At the ML-r2SCAN with HSE06 band edges level, a selenium atom occupying a phosphorus lattice site (Se_P) in EuHfP2O8 (C2/m) (remark: further charges may be stable) shows an E(+/0) - E_VBM of 1.41 eV.
According to ML-r2SCAN+rVV10 with HSE06 band edges, a lanthanum atom occupying a barium lattice site (La_Ba) in Al2SrBa2P4 (C2/m) (remark: further charges may be stable) has an E(+/0) - E_VBM of 0.96 eV.
At the ML-hybrid DFT (HSE06) level, a nickel atom occupying a copper lattice site (Ni_Cu) in ZnCu2GeTe3S (Cm) (remark: further charges may be stable) shows an E(+/0) - E_VBM of 0.17 eV.
According to ML-r2SCAN with HSE06 band edges, interstitial F in AgCd2F5 (P3m1) (remark: further charges may be stable) has an E(+/0) - E_VBM of 0.54 eV.